Compound & Space group & Method & Electron band mass [m0] \\
\hline
Tl6Sn3HgPd2F18 & I4/mmm & ML-r²SCAN & 2.23 \\
Mo$_{2}$V$_{4}$O$_{13}$ & P1, triclinic & ML-r²SCAN & 5.3 \\
VCoCa$_{6}$N$_{6}$ & R3, rhombohedral & ML-HSE06 with spin-orbit coupling where it matters, over all directions & 3.1 \\
Hf$_{3}$Lu$_{8}$Se$_{18}$ & C2, monoclinic & ML-r²SCAN & 0.65 \\